Formula & Symmetry & Case & Method & Result \\
\hline
orthorhombic CuNi₂SnSr₃ & #63 & - & ML-DFT (r2SCAN) & 450 nm reflectance 47 % \\
orthorhombic B₂CoTa₂ & #40 & - & ML-DFT (r2SCAN) & absolute spin polarisation at the Fermi level 0 % \\
hexagonal Cr₂InO₆V & #176 & temp. 300 K & ML-r2SCAN+U & phonon thermal diffusivity 4 mm²/s \\
monoclinic FeP₄ & #14 & - & ML-DFT (r2SCAN) & 11 component of the elastic stiffness tensor in Voigt notation 310 GPa \\